Learned estimates of DFT results for possibly hypothetical materials:

monoclinic Ba$_6$BiP$_2$S$_3$ (space group No. 12) was studied in ML-r2SCAN+rVV10, where its perceptual lightness L* equals 56.

monoclinic CdGa$_3$CuAsO$_9$ (space group No. 14) (at T = 300 K) was studied in ML-DFT-r2SCAN, where its heat-carrier mean free path (median) equals 39 nm.